Q: What does ML-r²SCAN give for the (211) facet of MgW (Pm$\bar{3}$m, no. 221)?
A: The surface energy σ is 1.06 J/m2.

Q: What does an ML model of a dielectric-dependent hybrid + spin-orbit coupling give for the β-Al$_x$In$_{1-x}$GaO$_3$ (x = 0.5)/β-(Al$_x$Ga$_{1-x}$)$_2$O$_3$ (x = 0.625) interface grown on β-Ga$_2$O$_3$($\bar{2}$01) (remark: this method failed a lab check)?
A: The ΔE$_v$ (β-Al$_{0.5}$In$_{0.5}$GaO$_3$ relative to β-Al$_{1.25}$Ga$_{0.75}$O$_3$) is 0.68 eV.

Task: estimate the ML-r²SCAN+rVV10 result for the WSSe monolayer (Se side down)/TaN(110) interface.
Answer: work of adhesion W$_{adh}$ for rigid separation 1.15 J/m2

Q: What does ML-r²SCAN give for Li6MgO4 (P63mc)?
A: The K$_0$ is 86 GPa.

Q: What does ML-r²SCAN give for YGaO$_3$ (P3m1, no. 156)?
A: The effective mass of holes is 3.10 m₀.

Q: What does ML-r²SCAN give for the (210) surface of CuSi4Ge2B2 (Fm-3m)?
A: The work function is 4.71 eV.

Q: What does ML-r²SCAN+D3 give for Si$_6$Te$_{38}$Se$_{56}$ glass (remark: a learned potential made the glass)?
A: The estimated E$_g$ (without band tails) is 1.21 eV.

Task: estimate the ML-r²SCAN result for amorphous Zr31B19Hf36Ti14 (remark: a learned potential made the glass; the modulus is about 15% above a fully relaxed glass's).
Answer: E-modulus 98 GPa